Approximate values from a learned model for possibly hypothetical materials (not simulated directly)

ML-DFT-r2SCAN run on Y4IrIn [F-43m] finished: Debye temperature = 238 K
ML-DFT-r2SCAN run on monoclinic ordered CuTe0.5S1.5 [Cc, no. 9] finished: bulk-to-shear modulus ratio = 2.40
ML-DFT-r2SCAN run on Rh6Ag2Au [P-3m1] finished: A_U = 0.68
ML-DFT-r2SCAN run on tetragonal La5NbGa2 [I4/mcm, no. 140] finished: bulk-to-shear modulus ratio = 2.73